{"formula": "hexagonal Hf(10-10)/wurtz-kesterite Ag2ZnSiS4(010) interface, fit 2", "xc": "ML-r2SCAN+rVV10 with HSE06 band edges", "remark": "this method failed a lab check", "Schottky barrier height for electrons [eV]": 1.03}
{"formula": "orthorhombic ZnInOF3", "sg": "Amm2, orthorhombic", "xc": "ML-DFT (r2SCAN)", "formation energy [eV atom⁻¹]": -2.39}
{"formula": "YSc3O6", "sg": "Ia-3", "case": "Sc and Y on each other's sites, charge: 0", "xc": "ML-DFT (r2SCAN)", "site-exchange energy for two neighboring atoms [eV]": -0.20}
{"formula": "Ta2Ni3Fe7", "sg": "Cc", "case": "(13-3) surface", "xc": "ML-DFT-PBEsol", "surface energy per unit area [J/m2]": 3.04}
{"formula": "monolayer HfSe2 on Sn(101)", "xc": "ML-r2SCAN+rVV10 with HSE06 band edges", "remark": "this method failed a lab check", "Schottky barrier height for electrons [eV]": 0.23}
{"formula": "NiMn3Sn4O12", "sg": "P-6", "xc": "ML-r2SCAN+U", "conduction-band effective mass [m_0]": 0.30}
{"formula": "interface of ZnSSe (Se fraction 0.875) with InAs (substrate: GaSb(001))", "xc": "ML-HSE06 + spin-orbit coupling", "remark": "this method failed a lab check", "CBO (InAs − ZnS0.125Se0.875) [eV]": -0.67}
{"formula": "BeCd7TeS15", "sg": "R3m", "case": "(10-10) surface, from the bulk band edges", "xc": "ML-r2SCAN+rVV10", "ionization potential [eV]": 5.32}
{"formula": "Sb(0001)/KCl(110)", "xc": "ML-r2SCAN+rVV10", "remark": "this method failed a lab check", "work of separation [J/m2]": 0.19}
{"formula": "fluorite CaF2(111) deposited on hexagonal LaSeF(0001)", "xc": "ML-r2SCAN+rVV10 with HSE06 band edges", "VBO (CaF2 − LaSeF) [eV]": -4.66}
{"formula": "Co2Si contact on Si(111), with segregated La", "xc": "ML-r2SCAN with HSE06 band edges", "remark": "this method failed a lab check", "Schottky barrier height for electrons [eV]": 0.31}
{"formula": "amorphous Zn49Ir35Hf10Zr6", "xc": "ML-DFT (r2SCAN)", "remark": "a learned potential made the glass", "density (d) [g/cc]": 12.56}
{"formula": "monoclinic K2Si7As6", "sg": "C2/m, monoclinic", "case": "temperature: 300 K", "xc": "ML-r2SCAN+rVV10", "κL (isotopically pure) [W m-1 K-1]": 2.41}
{"formula": "rhombohedral BaSr8HfSi2Pd2", "sg": "R-3m, rhombohedral", "xc": "ML-DFT (r2SCAN)", "formation energy [eV atom⁻¹]": -0.31}
{"formula": "orthorhombic Na2PtO2(011) deposited on cubic ZnSe2(110)", "xc": "ML-r2SCAN+rVV10 with HSE06 band edges", "VBO (Na2PtO2 − ZnSe2) [eV]": 0.42}
{"formula": "rhombohedral Pd3S8", "sg": "R-3, rhombohedral", "xc": "ML-r2SCAN+rVV10", "incompressibility [GPa]": 79}
{"formula": "triclinic Rb2Gd4Hf2MoO13", "sg": "P-1, triclinic", "xc": "ML-DFT (r2SCAN)", "estimated bandgap [eV]": 0.69}
{"formula": "H-doped Ta at 800 K", "xc": "ML-DFT (r2SCAN)", "grain boundary segregation free energy [eV]": -0.59}
{"formula": "amorphous Lu0.89La0.11O1.5", "xc": "ML-r2SCAN with HSE06's shift", "remark": "a learned potential made the glass; this method failed a lab check", "estimated Tauc gap energy ET [eV]": 5.04}
{"formula": "cubic RbBr", "sg": "Pm-3m, cubic", "xc": "ML-r2SCAN+rVV10", "estimated bandgap [eV]": 4.87}
{"formula": "rhombohedral BaZn2V2O8", "sg": "R-3, rhombohedral", "case": "temperature: 300 K", "xc": "ML-DFT (r2SCAN)", "κL (isotopically pure) [W m-1 K-1]": 2.22}
{"formula": "amorphous carbon-hydrogen (70 at.% C and 30 at.% H, 2.269 g/cm3)", "xc": "ML-r2SCAN+rVV10", "remark": "a learned potential made the glass", "ΔEf [eV atom⁻¹]": 0.30}
{"formula": "tetragonal Fe4WSe4", "sg": "I4/m, tetragonal", "xc": "ML-DFT (r2SCAN)", "formation energy [eV atom⁻¹]": -0.24}
{"formula": "monoclinic La4Ir3Pt14Au3", "sg": "Cm, monoclinic", "xc": "ML-DFT (r2SCAN)", "modulus of rigidity [GPa]": 64}
{"formula": "CsLiHfS3", "sg": "Cmcm", "case": "Hf on Cs's site, in the growth that favours it most", "xc": "ML-r2SCAN with HSE06 band edges", "remark": "further charges may be stable", "defect formation energy with EF halfway between the VBM and CBM [eV]": 0.78}
{"formula": "interface of KNbO3 with CaZrO3 (substrate: LaGa0.5Sc0.5O3(001))", "xc": "an ML model of a dielectric-dependent hybrid + spin-orbit coupling", "remark": "this method failed a lab check", "CBO (CaZrO3 − KNbO3) [eV]": 2.83}
{"formula": "Ba3CdPt", "sg": "Cmcm", "xc": "ML-r2SCAN+rVV10, from the Fermi surface", "mean plasma energy ħω_p [eV]": 2.42}
{"formula": "rhombohedral RbLaS2(10-14)/monoclinic YTaO4(010) interface", "xc": "ML-r2SCAN+rVV10", "remark": "this method failed a lab check", "work of separation [J/m2]": 0.60}
{"formula": "amorphous B23Nb6W71", "xc": "ML-DFT (r2SCAN)", "remark": "a learned potential made the glass", "density (d) [g/cc]": 16.27}
{"formula": "NiB on InAlP2(001)", "xc": "ML-DFT (r2SCAN)", "areal energy density of the interface [J/m2]": 0.87}
{"formula": "interface of PbHfO3 with CaSnO3 (substrate: LaAl0.75Sc0.25O3(001))", "xc": "an ML model of a dielectric-dependent hybrid + spin-orbit coupling", "remark": "this method failed a lab check", "CBO (CaSnO3 − PbHfO3) [eV]": 0.48}
{"formula": "orthorhombic DyYS3", "sg": "Pnma, orthorhombic", "case": "(100) surface plane", "xc": "ML-r2SCAN+rVV10", "remark": "4f levels left out", "ionization potential [eV]": 6.18}